ML estimates for known or invented materials (not simulated directly)

Calculations on SrPtZn₆ (space group P4/mmm) with ML-r2SCAN yield an estimated Eg of 0.0 eV. Calculations on Ho₈Sb₅Se₈S₆ (space group R-3m) with ML-r2SCAN yield an electrical resistivity at 300 K of 71 micro-ohm cm. Calculations on the (102) surface plane of LiZn₂GaSe₄ (space group I-42m) with ML-r2SCAN yield a γ_surf of 0.5 J m⁻². Calculations on the (0001) surface plane of CsPd₆O₂ (space group P-3) with ML-RPBE yield a hydrogen adsorption energy calculated with the RPBE functional of -0.2 eV. Calculations on Y2ZrAlC (space group P4/mmm) with ML-r2SCAN yield a plasma energy of 3.1 eV. With ML-r2SCAN+rVV10 with HSE06 band edges, we obtain for the CuAl(001) (C2/m)/Si₃N₄(0001) (P6₃/m) contact, coincidence cell 2 (remark: this method failed a lab check) a Schottky barrier to the conduction band of 4.0 eV. Calculations on a Rb vacancy in Rb₅Tb₂Si₄O₁₃F (space group P2₁/m) with ML-r2SCAN with HSE06 band edges (remark: further charges may be stable; 4f levels left out) yield a (0/1-) thermodynamic transition level above the valence band edge of 1.4 eV. Calculations on AgInZrS₄ (space group P4₁22) with ML-HSE06 yield an electronic dielectric constant of 7.2. Calculations on the (010) surface plane of Y₂CoZn₃ (space group Cm) with ML-r2SCAN yield an E_vac − EF of 3.7 eV. Calculations on GeW₄O₁₁ (space group P2₁/c) with ML-r2SCAN yield a compression modulus of 154 GPa. Calculations on Tl₂Co₂Cu₇SiTeAu₅ (space group P-1) with ML-r2SCAN yield a formation energy of 0.0 eV per atom. With ML-r2SCAN+rVV10, we obtain for Zr₁₂H₁₂O₄ (space group P2₁) a formation energy of -1.2 eV per atom.